Estimated by a model fitted to DFT

Mo₅Ge₃(110) grown on Mg₂Sn(110) | ML-r2SCAN+rVV10 (remark: this method failed a lab check: work of separation) | work per unit area to separate the interface into two free surfaces 2.03 J m-2
Fm-3m Co2FeAl(111) on P63/mcm Hf5Si3(0001) | ML-r2SCAN+rVV10 | work per unit area to separate the interface into two free surfaces 4.25 J m-2